# Output of a DFT surrogate for real and hypothetical materials

1. K$_{2}$U$_{3}$WS$_{12}$ [P$\bar{1}$, No. 2]: ML-r2SCAN+U shifted to the HSE06 gap Abbe no. 7.0
2. Ac2O2(SeO4) [C2/c]: ML-r2SCAN shifted to the HSE06 gap Abbe no. 49.5
3. Fr3RbBiSb3O8 [P-1]: ML-r2SCAN shifted to the HSE06 gap Abbe no. 18.4
4. K$_{2}$CaPbO$_{4}$ [Pmn2$_{1}$, No. 31]: ML-r2SCAN+rVV10 shifted to the HSE06 gap Abbe no. 12.8
5. Sc$_{3}$O$_{3}$(AsO$_{4}$) [R3m, No. 160]: ML-r2SCAN shifted to the HSE06 gap + SOC Abbe no. 42.4
6. K$_{2}$LiCe$_{3}$O$_{6}$ [C2/m, No. 12]: ML-r2SCAN shifted to the HSE06 gap Abbe no. 18.9
7. Sr$_{2}$NiWO$_{6}$ [P2$_{1}$/c, No. 14]: ML-r2SCAN+U shifted to the HSE06 gap Abbe no. 25.6
8. Sr$_{3}$H$_{5}$F [Cmcm, No. 63]: ML-r2SCAN shifted to the HSE06 gap Abbe no. 19.9